Machine-learning estimates, not calculations

[surrogate r2SCAN+rVV10] Ni2In3(0001)/HfSi(001) stack: work of separation W_sep = 2.21 J/m²
[surrogate r2SCAN+rVV10] Os(10-10)/Fe(110) stack: work of separation W_sep = 5.16 J/m²
[surrogate r2SCAN+rVV10] Mo3B2(100)/Ba2PbO4(112) stack (remark: this method failed a lab check: work of separation): work of separation W_sep = 3.32 J/m²
[surrogate r2SCAN+rVV10] I-42m Cu2CdSiTe4(110) on P212121 BaSiO3(001): work of separation W_sep = 0.4 J/m²
[surrogate r2SCAN+rVV10] ZrTe(10-11)/Ca2Al2O5(010) stack (remark: this method failed a lab check: work of separation): work of separation W_sep = 1.62 J/m²
[surrogate r2SCAN+rVV10] FeNi3(110)/NbPd3(112) stack: work of separation W_sep = 4.26 J/m²
[surrogate r2SCAN+rVV10] Pd2Si(11-21)/Tc(10-11) stack: work of separation W_sep = 4.21 J/m²
[surrogate r2SCAN+rVV10] MgMoN2(10-12)/AgBr(100) stack: work of separation W_sep = 0.75 J/m²
[surrogate r2SCAN+rVV10] F-43m BeSe(110) on R-3 MgTiO3(01-12): work of separation W_sep = 1.33 J/m²
[surrogate r2SCAN+rVV10] P3121 GeO2(01-11) on I-42d SiO2(100): work of separation W_sep = 3.51 J/m²
[surrogate r2SCAN+rVV10] TaSb2(10-1)/SrS2(100) stack (remark: this method failed a lab check: work of separation): work of separation W_sep = 0.6 J/m²
[surrogate r2SCAN+rVV10] Al(001)/HfSi(111) (remark: this method has passed no lab check, and failed one on pairs that react): work of separation W_sep = 2.44 J/m²
[surrogate r2SCAN+rVV10] TiB2(0001)/4H SiC(10-10) stack (remark: this method failed a lab check: work of separation): work of separation W_sep = 4.9 J/m²
[surrogate r2SCAN+rVV10] TaNi2(001)/Y2BiO2(101) stack: work of separation W_sep = 1.98 J/m²
[surrogate r2SCAN+rVV10] VIr3(100)/Cd(0001) stack: work of separation W_sep = 3.19 J/m²
[surrogate r2SCAN+rVV10] Cmcm NiB(111) on Fm-3m PaAs(100): work of separation W_sep = 2.25 J/m²
[surrogate r2SCAN+rVV10] P-3m1 ZrTe2(0001) on Pm-3n V3Ge(111): work of separation W_sep = 2.24 J/m²
[surrogate r2SCAN+rVV10] Ag2F(10-10)/Zr3AlN(021) stack: work of separation W_sep = 3.49 J/m²
[surrogate r2SCAN+rVV10] LaMg2(100)/TiW(100) [bcc (100)] stack: work of separation W_sep = 2.49 J/m²
[surrogate r2SCAN+rVV10] P63/m Nb3Se4(11-20) on P4/nmm Ta2Se(001): work of separation W_sep = 0.32 J/m²
[surrogate r2SCAN+rVV10] Cr5B3(001)/Cs2PbCl6(100) stack (remark: this method failed a lab check: work of separation): work of separation W_sep = 0.82 J/m²
[surrogate r2SCAN+rVV10] P63/mmc Ti(10-10) on I41/amd TbPO4(110) (remark: this method failed a lab check: work of separation): work of separation W_sep = 2.19 J/m²
[surrogate r2SCAN+rVV10] P4/nmm InBi(001) on P63/m Nb3Se4(11-20): work of separation W_sep = 0.42 J/m²
[surrogate r2SCAN+rVV10] CoSi2(111)/Sr(0001) stack: work of separation W_sep = 2.07 J/m²
[surrogate r2SCAN+rVV10] KLaTe2(11-20)/LaAsTe(001) stack: work of separation W_sep = 0.65 J/m²
[surrogate r2SCAN+rVV10] Li(100)/Sm2O2Te(102) stack (remark: this method failed a lab check: work of separation): work of separation W_sep = 1.17 J/m²
[surrogate r2SCAN+rVV10] Fm-3m LaBi(100) on Ia-3 AgSbF6(100) (remark: this method failed a lab check: work of separation): work of separation W_sep = 1.22 J/m²
[surrogate r2SCAN+rVV10] Co2B(211)/Ni2B(211) stack: work of separation W_sep = 5.05 J/m²
[surrogate r2SCAN+rVV10] MgI2(0001)/Bi2O2Te(112) stack: work of separation W_sep = 0.22 J/m²
[surrogate r2SCAN+rVV10] Pmn21 WTe2(001) on Ibam Ba2ZnAs2(010) (remark: this method failed a lab check: work of separation): work of separation W_sep = 0.58 J/m²
[surrogate r2SCAN+rVV10] Ta4AlC3(0001)/triclinic HfZrO4(001) [baddeleyite (001)] stack (remark: this method failed a lab check: work of separation): work of separation W_sep = 2.61 J/m²
[surrogate r2SCAN+rVV10] I41/a CaWO4(101) on Pnma TcP3(100): work of separation W_sep = 0.43 J/m²